Properties predicted by machine learning for possibly hypothetical materials (not calculations).

formula  symmetry  theory  heat of formation [eV per atom]
Ti3AlSn2  R-3m  ML-r2SCAN  -0.36